Surrogate-model predictions for possibly hypothetical materials:

When the Sm2O2Se (01-11)/GaAs (110) interface is calculated with ML-r²SCAN+rVV10 (remark: this method failed a lab check), the ideal work of separation (W_sep) is 0.56 J m-2. When the Ru4Si3 (001)/Ba2ZnN2 (001) interface is calculated with ML-r²SCAN+rVV10 (remark: this method failed a lab check), the ideal work of separation (W_sep) is 1.67 J m-2.